At the ML-r2SCAN + spin-orbit coupling level, AgRbTeCl6 [P312, No. 149] shows a conduction-band spin-splitting coefficient α of 0.753 eV Å.
According to ML-r2SCAN + spin-orbit coupling, rubidium potassium thallium iodide (RbKTl2I4) [P2/m, No. 10] has a conduction-band spin-splitting coefficient α of 0.000 eV Å.
At the ML-r2SCAN + spin-orbit coupling level, SnN4H10F6 [P21/c] shows a conduction-band spin-splitting coefficient α of 0.000 eV Å.
At the ML-r2SCAN + spin-orbit coupling level, UZrY2Sr3O11 [P-1, No. 2] shows a conduction-band spin-splitting coefficient α of 0.000 eV Å.
According to ML-r2SCAN + spin-orbit coupling, rubidium samarium oxide (RbSmO2) [R-3m, No. 166] has a conduction-band spin-splitting coefficient α of 0.000 eV Å.
At the ML-r2SCAN + spin-orbit coupling level, sodium strontium lead iodide (Na2SrPbI6) [R3, No. 146] shows a conduction-band spin-splitting coefficient α of 0.430 eV Å.
At the ML-r2SCAN + spin-orbit coupling level, lithium bismuth protactinium oxide (Li2BiPaO6) [R-3, No. 148] shows a conduction-band spin-splitting coefficient α of 0.000 eV Å.
At the ML-r2SCAN + spin-orbit coupling level, CaHBr2 [C2/m] shows a conduction-band spin-splitting coefficient α of 0.000 eV Å.
According to ML-r2SCAN + spin-orbit coupling, cesium lithium silver chloride (CsLiAgCl3) [P21/m, No. 11] has a conduction-band spin-splitting coefficient α of 0.000 eV Å.
According to ML-r2SCAN + spin-orbit coupling, KLaSi2O6 [P21/c] has a conduction-band spin-splitting coefficient α of 0.000 eV Å.
At the ML-r2SCAN + spin-orbit coupling level, Pb2TlIBr4 [C2/m, No. 12] shows a conduction-band spin-splitting coefficient α of 0.000 eV Å.
According to ML-r2SCAN + spin-orbit coupling, C13H7N3Se [P21, No. 4] has a conduction-band spin-splitting coefficient α of 0.074 eV Å.
At the ML-r2SCAN + spin-orbit coupling level, potassium titanium sulfide (K2Ti2S5) [C2/c, No. 15] shows a conduction-band spin-splitting coefficient α of 0.000 eV Å.
According to ML-r2SCAN + spin-orbit coupling, iridium cadmium thallium hydride (IrCdTlH6) [P312, No. 149] has a conduction-band spin-splitting coefficient α of 0.632 eV Å.
According to ML-r2SCAN + spin-orbit coupling, RbBCl3 [Pnnm, No. 58] has a conduction-band spin-splitting coefficient α of 0.000 eV Å.
According to ML-r2SCAN + spin-orbit coupling, barium calcium tin germanide (Ba3Ca3SnGe2) [P21/c, No. 14] has a conduction-band spin-splitting coefficient α of 0.000 eV Å.
According to ML-r2SCAN + spin-orbit coupling, francium nickel hydride (Fr2NiH6) [Fm-3m, No. 225] has a conduction-band spin-splitting coefficient α of 0.000 eV Å.
At the ML-r2SCAN + spin-orbit coupling level, Fe2Ag2O2SeS [P4mm, No. 99] shows a conduction-band spin-splitting coefficient α of 0.102 eV Å.
At the ML-r2SCAN + spin-orbit coupling level, GaBBr3 [Pnnm, No. 58] shows a conduction-band spin-splitting coefficient α of 0.000 eV Å.
At the ML-r2SCAN + spin-orbit coupling level, Ni6ZrHfO4F12 [P21/c, No. 14] shows a conduction-band spin-splitting coefficient α of 0.000 eV Å.
According to ML-r2SCAN + spin-orbit coupling, cesium lithium vanadium oxide (CsLi6VO6) [R-3m, No. 166] has a conduction-band spin-splitting coefficient α of 0.000 eV Å.
At the ML-r2SCAN + spin-orbit coupling level, BaSi2As2 [P42mc] shows a conduction-band spin-splitting coefficient α of 0.086 eV Å.
At the ML-r2SCAN + spin-orbit coupling level, Ba2H2BrCl [P4mm, No. 99] shows a conduction-band spin-splitting coefficient α of 0.068 eV Å.
According to ML-r2SCAN + spin-orbit coupling, Ba2H2Te [I4/mmm, No. 139] has a conduction-band spin-splitting coefficient α of 0.000 eV Å.